Neural-network predictions for known or invented materials (not simulated directly)

Calculations on the Bi4Ge3O12(100) (I-43d)/RbLaO2(10-14) (R-3m) interface with ML-r²SCAN+rVV10 yield an interface dipole potential step ΔV of 2.17 eV. With ML-r²SCAN+rVV10, we obtain for the KMgF3(110) (Pm-3m)/Si(100) (Fd-3m) interface an interface dipole potential step ΔV of -1.54 eV.